compound, symmetry, theory, reflectance at a wavelength of 450 nm [%]
V4TaC5, I4/m, ML-r²SCAN, 45.2
Mg5Zn6In4Ga3Ge2, I4mm, ML-r²SCAN, 76.0